Estimated by a model fitted to DFT

formula & symmetry & case & method & remark & result \\
\hline
HfZrO4 & Pc & interstitial Fe atom paired with F occupying one O site at nearest-neighbour distance, an ordered alloy & surrogate HSE06 & - & binding energy associated with F_O(+1) + Fe_i(+1) → F_O–Fe_i(+2) -0.12 eV \\
HfO2 & Pca21 & first-neighbour pair formed by Lu substituting for Hf and an empty Hf lattice site & ML-predicted HSE06 & - & defect-pair binding energy for Lu_Hf(-1) + v_Hf(-2) → Lu_Hf–v_Hf(-3) -0.08 eV \\
rutile TiO2 & - & C on Ti's site next to C on Ti's site & ML-predicted HSE06 & - & neutral complex dissociation energy 0.75 eV \\
HfSiO4 & I41/amd & B_int^+1, zircon-type & ML-estimated HSE06 & - & kinetic barrier to long-range diffusion 1.43 eV \\
fluorite CaF2 & - & interstitial Cl next to interstitial Cl & estimated HSE06 & - & energy gain upon Cl_i(-1) + Cl_i(-1) → Cl_i–Cl_i(-2) 0.13 eV \\
SiC & P63mc & N in interstitial configuration [-3], 4H & surrogate r2SCAN & - & activation energy for migration 2.36 eV \\
antiferrodistortive SrTiO3 & - & As on O's site next to Se on O's site & ML-estimated HSE06 & shallow levels aren't counted & location of ε(+3/+1) above the valence band edge 1.72 eV \\
zinc-blende BAs & - & Hf atom occupying a B site next to a Cl interstitial & estimated HSE06 & - & pair binding energy for a Fermi level at mid-gap 0.8 eV \\